# Approximate values from a learned model for materials that may not exist

[ML-DFT (r2SCAN)] ZnIn5Ni3Rh6 (space group R-3m): permittivity at 633 nm (ε1) = -5
[ML-DFT (r2SCAN)] GaIrNbNi₂Rh₅Sc₈ (space group Pm, #6): permittivity at 633 nm (ε1) = -3
[ML-DFT (r2SCAN)] Al₂CoMn (space group P4/mmm, #123): permittivity at 633 nm (ε1) = 2
[ML-DFT (r2SCAN)] Ge₅Nb (space group I4/mcm, #140): permittivity at 633 nm (ε1) = 3